Estimated by a model fitted to DFT

- monoclinic HfO2 [P21/c], La substituting for Hf with a single Hf vacancy as its nearest neighbour: ML-estimated HSE06 (remark: shallow levels aren't counted) ε(0/-1) above the valence band maximum 1.12 eV
- GaN, -2 state of interstitially diffusing Se, wurtzite: estimated HSE06 migration barrier 1.53 eV